Formula, Symmetry, Theory, Electron polaron stabilization energy [meV]
orthorhombic SrGa2Se2S2, #66, ML-r²SCAN+rVV10 and r²SCAN, 35
monoclinic ordered Ca3Sb1.5As0.5, #14, ML-r2SCAN, 26
rhombohedral Lu2SeS2, #160, ML-r²SCAN+rVV10 and r²SCAN, 50
orthorhombic Sr3AsN, #74, ML-r2SCAN, 43
monoclinic InAs3O9, #9, ML-r2SCAN, 122
trigonal MgPtTeO6, #163, ML-r2SCAN, 154
SrAl2Te2Se2, Cccm, ML-r²SCAN+rVV10 and r²SCAN, 31
Zn3NiSiO6, R3m, ML-r2SCAN, 91